# ML estimates for known or invented materials (not calculations)

ML-r2SCAN meta-GGA run on PtTmSb (#216) (remark: without LO-TO splitting) finished: highest-frequency Γ mode without LO–TO splitting = 151 cm-1
ML-r2SCAN meta-GGA run on SnSr₂O₄ (#139) (remark: without LO-TO splitting) finished: highest-frequency Γ mode without LO–TO splitting = 697 cm-1
ML-HSE06 hybrid DFT run on RaGe₂O₅ (#7) (remark: without LO-TO splitting) finished: highest-frequency Γ mode without LO–TO splitting = 904 cm-1
ML-r2SCAN meta-GGA run on AlTeS (#31) (remark: without LO-TO splitting) finished: highest-frequency Γ mode without LO–TO splitting = 438 cm-1
ML-PBEsol+U run on TiMnO₃ (#63) (remark: without LO-TO splitting) finished: highest-frequency Γ mode without LO–TO splitting = 881 cm-1
ML-r2SCAN meta-GGA run on GaIr₂Hf₂Sb (#122) (remark: without LO-TO splitting) finished: highest-frequency Γ mode without LO–TO splitting = 213 cm-1
ML-r2SCAN meta-GGA run on Mg₃H₂O₂ (#194) (remark: without LO-TO splitting) finished: highest-frequency Γ mode without LO–TO splitting = 1454 cm-1
ML-r²SCANh run on Ba₃Ge₂O₇ (#139) (remark: without LO-TO splitting) finished: highest-frequency Γ mode without LO–TO splitting = 620 cm-1
ML-r2SCAN meta-GGA run on Al₂Cr (#139) (remark: without LO-TO splitting) finished: highest-frequency Γ mode without LO–TO splitting = 367 cm-1
ML-r²SCAN+rVV10 run on YInBr4 (C2/m) (remark: without LO-TO splitting) finished: highest-frequency Γ mode without LO–TO splitting = 204 cm-1
ML-r2SCAN meta-GGA run on PdCu₂V₂AlZr₂ (#1) (remark: without LO-TO splitting) finished: highest-frequency Γ mode without LO–TO splitting = 306 cm-1
ML-r2SCAN meta-GGA run on ScIr2Ga (P4/mmm) (remark: without LO-TO splitting) finished: highest-frequency Γ mode without LO–TO splitting = 265 cm-1